ML estimates for materials that may not exist (not simulated directly):

ML-r2SCAN on a learned potential's paths run on Te2InAs in I-42d, As migration by the interstitial mechanism, path: the easiest finished: Em = 0.44 eV
ML-r2SCAN+rVV10 on a learned potential's paths run on AlMgSbTe in Pca2_1, Al(i) diffusion, ion charge: 2, path: the easiest finished: Em = 0.60 eV
ML-HSE06 on a learned potential's paths run on Mg2O16Pt7 in R-3, migration of the magnesium vacancy, ion charge: 2, path: the easiest finished: Em = 1.80 eV
ML-HSE06 on a learned potential's paths run on ordered Ga0.75In0.25N in Cm, migration of the nitrogen vacancy, ion charge: -3, path: the easiest finished: Em = 2.11 eV
ML-r2SCAN on a learned potential's paths run on O7Sr2Ta2 in Fd-3m, migration of the strontium vacancy, ion charge: 2, path: the easiest finished: Em = 2.25 eV
ML-HSE06 on a learned potential's paths run on OSr in Fm-3m, migration of the oxygen vacancy, ion charge: -2, path: the easiest finished: Em = 1.59 eV
ML-r2SCAN on a learned potential's paths run on Sc2TiRe3 in R-3m, Re migration by the interstitial mechanism, path: the easiest finished: Em = 0.82 eV
ML-r2SCAN on a learned potential's paths run on Sr2ScAsO6 in Fm-3m, Sr migration by the interstitial mechanism, charge: 2, path: the easiest finished: Em = 1.07 eV
ML-HSE06 on a learned potential's paths run on ordered Mg0.5Zn0.5Te in Pmc2_1, migration of the magnesium vacancy, ion charge: 2, path: the easiest finished: Em = 0.80 eV
ML-r2SCAN on a learned potential's paths run on O6Sr3Te in P2_1/c, migration of the strontium vacancy, ion charge: 2, path: the easiest finished: Em = 1.37 eV
ML-HSE06 on a learned potential's paths run on BaSrGeO4 in Cm, Ba migration by the vacancy mechanism, charge: 2, path: the easiest finished: Em = 1.28 eV
ML-r2SCAN on a learned potential's paths run on Zn3MnS4 in Pmn21, Mn migration by the vacancy mechanism, charge: 1, path: the easiest finished: Em = 1.18 eV